Sample: NaErP4O12. Known ML-estimated average atomic volume: 13.00 Å³.

Key facts about La3InNiTe7
• ML-estimated average volume per atom: 30.3 Å³

In C6H18IrP3S6Se6 the ML-estimated average volume per atom is 15.41 Å³ at room temperature.

In MgSnH8O4F6, ML-estimated volume per atom is 8.80 Å³.

Example 2.3. NiSi5H4O3 has an ML-estimated volume per atom of 14.10 Å³ per atom.

Just to confirm, the room-temperature ML-estimated average volume per atom of the Ca-Bi-Rh compound CaBi2Rh2 is 21.8 Å³.

-- ML-estimated volume per atom of the Eu-Cu-Al compound Eu3Cu8Al4 is 18.0 Å³

At room temperature, barium cobalt copper oxide (BaCo2CuO5) has an ML-estimated volume per atom of 12.4 Å³.

Caption: P0.04Si0.96 unit cell. ML-estimated volume per atom: 20.6 Å³/atom.

Similarly, the ML-estimated volume per atom of CdAsSb2 is 29 Å³/atom.

nickel gallium arsenide (NiGaAs2) (Fm-3m, #225) has an ML-estimated volume per atom of 17.6 Å³ per atom at room temperature.

potassium zinc aluminum oxide (KZnAl3O6): ML-estimated volume per atom = 12.72 Å³ per atom

Ba3Pr2C5O15F2's ML-estimated volume per atom V₀ is 13.30 Å³.

Take the ML-estimated volume per atom of TlH12Si4I3S2O2 to be 18.25 Å³.

The tabulated ML-estimated volume per atom V₀ of erbium gallium copper oxide (Er2Ga4CuO10) is 11.3 Å³.